# Machine-learning estimates for real and hypothetical materials (not first-principles results)

We ran ML-DFT (r2SCAN) on ScLa8 (I4/mmm) and found that its Debye temperature (ΘD) is 159 K.
When tetragonal GaNi₅Te₂ (I4/mmm) is calculated with ML-r²SCAN+rVV10, the Debye temperature (ΘD) is 272 K.
We ran ML-DFT (r2SCAN) on tetragonal NiV₂Ge (P4/mmm) and found that its Debye temperature (ΘD) is 443 K.
When rhombohedral Tc₃Ta₂Sb (R-3m) is calculated with ML-DFT (r2SCAN), the Debye temperature (ΘD) is 299 K.